Within ML-r2SCAN, corundum Ir₂O₃ is found to have a r2SCAN high-frequency relative permittivity of 12.2.

AlBPtO4 (P31m) was studied in ML-r2SCAN, where its electronic part of the relative permittivity (ε_el) equals 4.89.

Within ML-HSE06, SrGeN2 (Cmce) is found to have an electronic part of the relative permittivity (ε_el) of 4.82.

Within ML-r2SCAN+U and HSE06, NiSn(AsO₄)₂ (P2₁/m, #11) is found to have an electronic part of the relative permittivity (ε_el) of 3.32.

LuCuS2 (Pnma) was studied in ML-r2SCAN, where its r2SCAN high-frequency relative permittivity equals 7.22.

Within ML-r2SCAN, MgSnP₂ (I4̄2d, #122) is found to have a r2SCAN high-frequency relative permittivity of 8.1.

Within ML-r2SCAN, NaY₂InS₄ (R3̄m, #166) is found to have a r2SCAN high-frequency relative permittivity of 6.04.

RbSbTe₂ (R3̄m, #166) was studied in ML-HSE06, where its electronic part of the relative permittivity (ε_el) equals 11.2.

Ga₃Se₄ (Pnnm, #58) was studied in ML-r2SCAN, where its electronic part of the relative permittivity (ε_el) equals 6.99.

Within ML-HSE06, HfO(CO₃) (P6̄m2, #187) is found to have an electronic part of the relative permittivity (ε_el) of 3.18.

Within ML-HSE06, AuGaF8 (P-1) is found to have an electronic part of the relative permittivity (ε_el) of 2.54.

Na₂Mo₂O₇ (Cmce, #64) was studied in ML-r2SCAN, where its electronic part of the relative permittivity (ε_el) equals 3.20.